Estimates for ideal, clean interfaces

{"formula": "V3Si (111) on a Bi2Te2S (0001) substrate", "xc": "ML-r²SCAN+rVV10", "remark": "this method failed a lab check: work of separation", "W_sep [J m⁻²]": 2.34}